A fitted model's guesses for known or invented materials.

Ni3PtGa2 (Cmmm), (110) surface
functional: an ML model of the study of adsorption in HSE06 (starting from r²SCAN's structures)
adsorption energy of N by HSE06: 0.60 eV

GaHf<sub>3</sub>N<sub>4</sub> (No. 221), (100) face
functional: ML-RPBE
adsorption energy of H by RPBE: -0.43 eV

Ca<sub>3</sub>SnS<sub>4</sub> (No. 123), (112) face
functional: an ML model of the study of adsorption in HSE06+D4 (starting from r²SCAN+rVV10's structures)
adsorption energy of S by HSE06+D4: 0.23 eV

PdBiSb (No. 216), (100) face
functional: ML-RPBE
adsorption energy of H by RPBE: 0.44 eV

vanadium aluminium carbide (No. 194), (0001) face
functional: ML-RPBE
adsorption energy of O by RPBE: -2.46 eV

TiTa<sub>3</sub>Ca (No. 129), (212) face
functional: ML-r²SCAN
adsorption energy of N by r2SCAN: -3.06 eV

CaMgPt<sub>6</sub> (No. 225), (110) face
functional: ML-RPBE
adsorption energy of Cl by RPBE: -1.33 eV

gallium mononitride (No. 216), (110) face
functional: ML-r²SCAN
adsorption energy of COOH by r2SCAN: -0.80 eV

MgZr7 (Fm-3m), (110) surface
functional: ML-r²SCAN
adsorption energy of NH3 by r2SCAN: -1.22 eV

YNiAl<sub>11</sub> (No. 12), (001) face
functional: ML-RPBE
adsorption energy of N by RPBE: -0.99 eV

Ta<sub>4</sub>FeGa (No. 93), (001) face
functional: ML-RPBE
adsorption energy of H by RPBE: -0.87 eV

Ti<sub>4</sub>Fe<sub>4</sub>Ge<sub>7</sub> (No. 139), (100) face
functional: ML-RPBE
adsorption energy of H by RPBE: -0.75 eV